Machine-learning estimates, not calculations

{"compound": "film of cubic CsPbBr3(110) on B3 AlSb(110)", "method": "ML-predicted r2SCAN+rVV10", "ideal work of separation [J/m2]": 0.48}
{"compound": "film of body-centered cubic W(100) on cubic Fe(100)", "method": "ML-predicted r2SCAN+rVV10", "ideal work of separation [J/m2]": 4.63}
{"compound": "film of cubic Laves phase MgCu2(111) on cubic BaF2(110)", "method": "ML-predicted r2SCAN+rVV10", "remark": "this method failed a lab check: work of separation", "ideal work of separation [J/m2]": 1.06}
{"compound": "film of 3C-Ag(111) on CsCl-type TiRe(100)", "method": "ML-predicted r2SCAN+rVV10", "ideal work of separation [J/m2]": 3.13}